Task: estimate the ML-r²SCAN result for La₂Hf₂O₅Se₂ (I4/mmm, No. 139) (remark: without LO-TO splitting).
Answer: highest zone-center phonon 848 cm-1

Task: estimate the ML-r²SCAN result for Na₂CS₃ (P2₁/m, No. 11) (remark: without LO-TO splitting).
Answer: highest zone-center phonon 941 cm-1

Task: estimate the ML-r²SCANh result for AgCaTiTaO6 (Pnnm) (remark: without LO-TO splitting).
Answer: highest zone-center phonon 916 cm-1

Task: estimate the ML-r²SCAN result for Ca₄CuSe₅ (I4, No. 79) (remark: without LO-TO splitting).
Answer: highest zone-center phonon 223 cm-1

Q: What does ML-r²SCAN give for Sr2SeS (P-62m) (remark: without LO-TO splitting)?
A: The highest zone-center phonon is 224 cm-1.

Task: estimate the ML-r²SCAN+rVV10 result for Na2Te2O5 (R3) (remark: without LO-TO splitting).
Answer: highest zone-center phonon 777 cm-1

Task: estimate the ML-r²SCAN result for HfWCo2Sn2 (P-1) (remark: without LO-TO splitting).
Answer: highest zone-center phonon 280 cm-1

Q: What does ML-r²SCAN give for MgPtMoO6 (P2/c) (remark: without LO-TO splitting)?
A: The highest zone-center phonon is 822 cm-1.

Q: What does ML-r²SCAN+rVV10 give for AgMg₂GaSe₄ (Pmn2₁, No. 31) (remark: without LO-TO splitting)?
A: The highest zone-center phonon is 300 cm-1.

Task: estimate the ML-r²SCAN+rVV10 result for BaSr₂CaSb₂O (I4mm, No. 107) (remark: without LO-TO splitting).
Answer: highest zone-center phonon 287 cm-1

Q: What does ML-r²SCAN give for SrLuCuSeS2 (P-1) (remark: without LO-TO splitting)?
A: The highest zone-center phonon is 280 cm-1.

Q: What does ML-HSE give for SrCaCr2O8 (P-1) (remark: without LO-TO splitting)?
A: The highest zone-center phonon is 1003 cm-1.

Q: What does ML-r²SCAN give for Ni₂Ir (I4/mmm, No. 139) (remark: without LO-TO splitting)?
A: The highest zone-center phonon is 256 cm-1.

Task: estimate the ML-r²SCAN+rVV10 result for Ca₆Co₄Te₅Se₅ (Pban, No. 50) (remark: without LO-TO splitting).
Answer: highest zone-center phonon 263 cm-1

Task: estimate the ML-r²SCAN+U result for TiSn₉O₂₀ (Cmmm, No. 65) (remark: without LO-TO splitting).
Answer: highest zone-center phonon 787 cm-1

Task: estimate the ML-r²SCAN result for RbMoO2F3 (P-6m2) (remark: without LO-TO splitting).
Answer: highest zone-center phonon 979 cm-1